Estimated by a model fitted to DFT

With estimated r²SCAN+rVV10, we obtain for Bi(0001) on a rock salt-type HfC(001) substrate (remark: this method has passed no lab check, and failed one on pairs that react) a work of separation (WoS) of 0.8 J/m2.
With estimated r²SCAN+rVV10, we obtain for DyH2(111) on top of SiTe2(01-11) a work of interfacial separation of 1.4 J/m2.
With estimated r²SCAN+rVV10, we obtain for tetragonal HfO2(100) on top of Ag2BaSnSe4(001) a work of interfacial separation of 0.7 J/m2.
With estimated r²SCAN+rVV10, we obtain for TiRu(110) on top of Mo2N(001) a work of interfacial separation of 4.2 J/m2.